Surrogate-model predictions

θ-Al2O3, Co_i interstitial beside silicon on the aluminum site by surrogate HSE06 (remark: shallow levels aren't counted) → energy of the +2/+1 transition above the valence band top 4.74 eV
4H-SiC, N on Si's site next to Sc on Si's site by ML-estimated HSE06 → binding energy (positive if they attract) (N_Si(-1) + Sc_Si(-1) → N_Si–Sc_Si(-2)) 0.29 eV
B4 ZnO, substitutional Na on the Zn site paired with the Mn interstitial at nearest-neighbour distance by ML-HSE06 (remark: shallow levels aren't counted) → (+1/0) level measured from the valence band maximum 2.16 eV
rutile GeO2, vacancy on the O sublattice in the first coordination shell of Mn on the Ge sublattice by estimated HSE06 (remark: shallow levels aren't counted) → ε(+3/+2) measured down from the conduction band edge 3.34 eV
HfZrO4 (Pc), Lu-on-Zr substitution paired with substitutional Si on the Hf site at nearest-neighbour distance, an ordered alloy by ML-HSE06 → energy lowering upon pairing, Lu_Zr(-1) + Si_Hf(-2) → Lu_Zr–Si_Hf(-3) -0.12 eV
beta-Ga2O3, Hf_Ga-Mo_Ga pair by ML-predicted HSE06 → binding energy (positive if they attract) (Hf_Ga(+1) + Mo_Ga(+1) → Hf_Ga–Mo_Ga(+2)) -0.32 eV
ZnTe (F-43m), migration of interstitial tungsten, zinc-blende, charge 0 by ML-estimated HSE06 → migration barrier 1.19 eV
zinc-blende GaAs (F-43m), empty As lattice site with Ti at a site normally held by Ga as its nearest neighbour by surrogate HSE06 → binding energy (positive if they attract) (Ti_Ga(+1) + v_As(+1) → Ti_Ga–v_As(+2)) 0.14 eV